{"compound": "Ti2WTa", "space_group": "Fm-3m", "method": "ML-r²SCAN", "reflectivity at the dip wavelength [%]": 43.8}